Pm-3m YAg(100) on Fm-3m CdF2(111) was studied in ML-r2SCAN+rVV10 with HSE06 band edges (remark: this method failed a lab check), where its Schottky barrier Φn equals 0.1 eV.
Zn2In2O5 [Pnma, no. 62] was studied in ML-DD-r2SCANH with spin-orbit coupling, where its predicted bandgap equals 3.1 eV.
Within ML-r2SCAN+rVV10 with HSE06 band edges, a MoB2(10-14)/InTaO4(110) stack (remark: this method failed a lab check) is found to have a Schottky barrier Φn of 1.6 eV.
W solute in Pd at 550 K was studied in ML-r2SCAN meta-GGA, where its free energy of solute segregation to grain boundaries equals -0.2 eV.
Pnnm Ti2Se(100) on Pm-3m SrTiO3(100) was studied in ML-r2SCAN+rVV10 with HSE06 band edges (remark: this method failed a lab check), where its Schottky barrier Φn equals 0.2 eV.
Within ML-r2SCAN meta-GGA, a (101)-oriented surface of AgZnGaS3 [C2221, no. 20] is found to have an ionization potential of 6.1 eV.
a crystalline Lu gate electrode on amorphous Al2O3 was studied in ML-r2SCAN meta-GGA (remark: a learned potential made the glass), where its work of adhesion Wad for rigid separation equals 4.8 J/m².
Within ML-r2SCAN meta-GGA, Li15Si8Pd15 [P31c] is found to have a compression modulus of 92 GPa.